crystal  functional  remark  result
InGaAs (In fraction 0.625)/Hg0.1875Zn0.5625Mg0.25Se interface, coherently strained to (001)-oriented GaAs  ML-HSE06 + SOC  this method failed a lab check  valence band discontinuity ΔEv (positive if higher in In0.625Ga0.375As) 1.0 eV
Y-doped Al at 650 K  ML-r2SCAN  -  segregation free energy at grain boundaries (ΔF_seg) -0.9 eV